Cs2NaPuBr6 (C2/m) by ML-HSE06 → estimated band gap E_g 3.5 eV
MgTe/CdS0.125Te0.875 on MgTe(001) by ML-HSE06 + spin-orbit coupling (remark: this method failed a lab check) → valence-band offset (first layer minus the second layer) -0.6 eV
gold(001) bonded to calcium oxide (001) (rock salt structure) by ML-r2SCAN+rVV10 with HSE06 band edges → Φ_Bn 3.4 eV
(112̄0)-oriented Al₃GaB₅ surface (P6̄m2) by ML-r²SCAN → E_vac − E_F 4.2 eV